Surrogate-model predictions

At the surrogate r2SCAN+rVV10 level, LaInO$_{3}$ (001) covered by TiAl (101) (remark: this method failed a lab check: a work of adhesion's change between two substrates) shows an interfacial cleavage energy of 3.04 J m-2.
According to surrogate r2SCAN+rVV10, N-terminated Ta$_{2}$N ($\bar{1}$2$\bar{1}$1) covered by RuAl (110) (remark: this method has passed no lab check, and failed one on pairs that react) has an interfacial cleavage energy of 3.98 J m-2.